Machine-learning estimates, not calculations

β-Ga2O3 [C2/m], nearest-neighbor pair of a nickel atom at an interstitial site and a beryllium atom occupying a gallium site by ML-estimated HSE06 => stabilization energy of the pair in Be_Ga(0) + Ni_i(+2) → Be_Ga–Ni_i(+2) 0.76 eV
silicon, Bi_i in the -1 charge state by estimated r2SCAN => diffusion barrier 1.14 eV
4H-silicon carbide [P6₃mc], scandium substituting for carbon neighboring vanadium substituting for silicon by surrogate HSE06 => pairing energy (energy released on pairing) for Sc_{C}[-] + vanadium_{Si}[-] → (Sc_{C}-vanadium_{Si})[2-] 0 eV
monoclinic HfO2 [P21/c], Nb_Hf-Hf_i complex by surrogate HSE06 => E_B (neutral) 1.65 eV
HfZrO4 [Pc], Si on Hf's site next to interstitial Fe, an ordered alloy by ML-HSE06 => binding energy for all-neutral constituents 1 eV
Al2O3 [C2/m], Cd_Al bound to a nearest-neighbour Al vacancy, q = -4, θ-phase by ML-predicted r2SCAN => activation energy for migration 2.51 eV
wurtzite AlN, nitrogen interstitial beside phosphorus substituting for nitrogen by ML-HSE06 (remark: shallow levels aren't counted) => +1/0 level relative to the VBM 2.42 eV